1. Ba$_3$MgGe$_2$O$_8$ (P$\bar{3}$m1): ML-r²SCAN (remark: without LO-TO splitting) ω$_{max}$(Γ) 834 cm⁻¹
2. Ni$_3$(AsO$_4$)$_2$ (P2$_1$/c): ML-r²SCAN+U CBM effective mass 0.42 m0
3. Nb$_6$GaC$_4$ (niobium gallium carbide) (Cmcm), neutral vacancy on the Nb sublattice, under niobium-rich conditions: ML-r²SCAN ΔE$_f$ 3.19 eV
4. Mg$_3$Mo on Al$_2$O$_3$: ML-r²SCAN (remark: a learned potential made the glass; this method failed a lab check) effective work function 3.41 eV
5. Pnma SrNbO$_3$(101)/P6$_3$mc InN(10$\bar{1}$0) stack: ML-r²SCAN+rVV10 with HSE06 band edges (remark: this method failed a lab check) n-type Schottky barrier -0.88 eV
6. Sr8LiAl2As5S4 (C2/c): ML-r²SCAN r2SCAN electronic dielectric constant 6.25
7. ML GeSe in contact with Cu(100): ML-r²SCAN+rVV10 with HSE06 band edges (remark: this method failed a lab check) n-type Schottky barrier 0.81 eV
8. Y$_2$CoHgGe$_3$Pt$_{21}$ (P4/mmm): ML-r²SCAN B$_0$ 217 GPa